Surrogate-model predictions for possibly hypothetical materials (not first-principles results).

* 1L-WS₂/Zr(0001): ML-r²SCAN+rVV10 unrelaxed work of adhesion 2.5 J m⁻²
* 1L-WSi₂N₄/TiC(100): ML-r²SCAN+rVV10 unrelaxed work of adhesion 0.4 J m⁻²
* 1L-GaS/Zn(101̄0): ML-r²SCAN+rVV10 unrelaxed work of adhesion 0.3 J m⁻²
* monolayer TiS3 on Fe(110): ML-r²SCAN+rVV10 unrelaxed work of adhesion 3.7 J m⁻²
* 1L-Bi₂Te₃/Tl(101̄0): ML-r²SCAN+rVV10 unrelaxed work of adhesion 0.5 J m⁻²
* monolayer ZrS3 on Pd(100): ML-r²SCAN+rVV10 unrelaxed work of adhesion 2.3 J m⁻²
* 1L-SnSe₂/graphite: ML-r²SCAN+rVV10 unrelaxed work of adhesion 0.3 J m⁻²
* 1L-MoSe₂/W(110): ML-r²SCAN+rVV10 unrelaxed work of adhesion 1.5 J m⁻²
* 1L-α-In₂Se₃ (tetrahedral In down)/As(011̄2): ML-r²SCAN+rVV10 unrelaxed work of adhesion 0.3 J m⁻²
* monolayer WS2 on Ag(100): ML-r²SCAN+rVV10 unrelaxed work of adhesion 0.7 J m⁻²
* 1L-WSSe (Se side down)/Rh(111): ML-r²SCAN+rVV10 unrelaxed work of adhesion 1.2 J m⁻²
* 1L-MoSe₂/VN(100): ML-r²SCAN+rVV10 unrelaxed work of adhesion 0.6 J m⁻²